Estimates, from a fitted model

Columns: ML-estimated lattice constant c [nm]; ML-estimated ΔH_f [eV per atom]; ML-estimated hardness [gigapascals]; ML-estimated volume per atom [Å³/atom]; ML-estimated characteristic Debye temperature [K]
P6<sub>3</sub>mc ScZr<sub>4</sub>SrN<sub>7</sub>: 1.292 -1.80 17.6 13.01 562
iron trisulfide (FeS<sub>3</sub>) (P6<sub>3</sub>/mmc): 0.711 -0.43 4.93 16.14 482
R-3m Sn<sub>5</sub>Ti<sub>6</sub>Er: 1.193 -0.50 4.77 20.0 344
R-3m LiNi<sub>0.25</sub>Al<sub>0.25</sub>Co<sub>0.49</sub>Cr<sub>0.01</sub>O<sub>2</sub>: 1.923 -2.06 7.5 8.26 642
I4/mmm EuPd1.91Au0.09Si2: 1.041 -0.84 5.1 17.71 268
P-42<sub>1</sub>c W<sub>2</sub>O<sub>5</sub>Cl<sub>2</sub>: 0.570 -1.87 3.27 17.89 222
P-62m Sb<sub>3</sub>Tl<sub>2</sub>TeS<sub>6</sub>: 0.892 -0.31 0.57 26.8 158
P4<sub>2</sub>/mnm Ti<sub>0.13</sub>Sn<sub>0.87</sub>O<sub>2</sub>: 0.547 -2.13 11.5 11.66 576
I4/mmm Ca(GaCs)2: 1.522 -0.25 1.13 42.3 134
P6/mmm Mn<sub>6</sub>LiGe<sub>6</sub>: 0.713 -0.18 6.7 14.29 447
P321 BiCsF<sub>6</sub>Zn: 0.749 -2.60 1.94 16.94 226
P4/n Fe<sub>5</sub>Ho<sub>9</sub>O<sub>5</sub>: 0.596 -1.62 5.6 17.85 285
P4/nmm YGeTe: 1.068 -1.13 3.73 25.0 275
P6/mmm NaGe<sub>5</sub>: 0.816 -0.04 3.44 22.4 275
R-3m CaMg<sub>3</sub>K<sub>4</sub>F<sub>12</sub>: 1.800 -3.64 1.99 13.76 481
P4/mbm Co<sub>5</sub>VSc<sub>2</sub>La<sub>2</sub>: 0.688 -0.21 4.83 17.51 254
P4/mbm Ga<sub>3</sub>Sr<sub>2</sub>: 0.744 -0.46 3.23 26.8 267
I4/mmm SrCo1.9Ni0.1As2: 1.226 -0.62 4.79 18.26 264
P-4m2 CuHf<sub>2</sub>Si<sub>3</sub>: 0.792 -0.64 8.9 15.81 434
I4/m In<sub>2</sub>Ca<sub>3</sub>TeO<sub>9</sub>: 0.982 -2.42 7.2 12.60 477
I4/mmm Lu<sub>2</sub>Sr<sub>3</sub>Br<sub>2</sub>O<sub>5</sub>: 2.221 -3.31 3.40 18.62 288
I4/mmm P2Si0.98Sn0.02: 0.695 -0.22 8.2 16.18 524
P-62m K<sub>3</sub>Si<sub>2</sub>Sb<sub>3</sub>O<sub>13</sub>: 0.677 -2.24 6.0 13.69 462
P-3m1 Mn<sub>0.94</sub>Ge<sub>0.82</sub>Bi<sub>2.02</sub>Te<sub>4.7</sub>Se<sub>0.3</sub>: 2.343 -0.27 0.90 30.0 160